Surrogate-model predictions for possibly hypothetical materials (not calculations)

SrSi deposited on ZnSe (001); ML-r²SCAN; interface energy -1.6 J/m²
ScIr2 deposited on ZnTe (001); ML-r²SCAN; interface energy 0.5 J/m²
TaMoN deposited on CdZnTe2 (001); ML-r²SCAN; interface energy 0.4 J/m²
ScRh deposited on Si (110); ML-r²SCAN; interface energy 0.3 J/m²
NbN deposited on 6H-SiC (0001); ML-r²SCAN; interface energy -0.1 J/m²
Yb3Si5 deposited on InGaAs2 (001); ML-r²SCAN; interface energy 0.2 J/m²
Pd2Ga deposited on AlN (0001); ML-r²SCAN; interface energy 2.2 J/m²
WN deposited on ZnSe (001); ML-r²SCAN; interface energy -0.7 J/m²
Ca2N on 4H-SiC(0001); ML-r²SCAN; interface energy 1.2 J/m²
Ir2Si deposited on β-Ga2O3 (-201); ML-r²SCAN; interface energy 0.9 J/m²
RuSb on Ga2AsSb(001); ML-r²SCAN; interface energy 0.6 J/m²
K on AlGaSb2(110); ML-r²SCAN; interface energy -0.6 J/m²
LaZn4 deposited on SiGe (110); ML-r²SCAN; interface energy 0.4 J/m²
Ta deposited on GaP (110); ML-r²SCAN; interface energy -0.1 J/m²
CrSi on InGaP2(001); ML-r²SCAN; interface energy 1.5 J/m²
YPb2 deposited on Si (001); ML-r²SCAN; interface energy 0.5 J/m²
Zr2Rh deposited on SiGe (001); ML-r²SCAN; interface energy -0.5 J/m²
HfGe2 deposited on 4H-SiC (000-1); ML-r²SCAN; interface energy 1.5 J/m²
AuGa on Ge(111); ML-r²SCAN; interface energy 0.6 J/m²
HfIr3 on Si(111), with segregated Se; ML-r²SCAN; interface energy -0.1 J/m²
VPd2 deposited on H-terminated diamond (111); ML-r²SCAN; interface energy 0.6 J/m²
C49-TiSi2 deposited on AlN (10-10); ML-r²SCAN; interface energy 2.1 J/m²
Cr3Ge deposited on GaN (0001); ML-r²SCAN; interface energy 2.2 J/m²
YNi3 deposited on AlN (10-10); ML-r²SCAN; interface energy 1.5 J/m²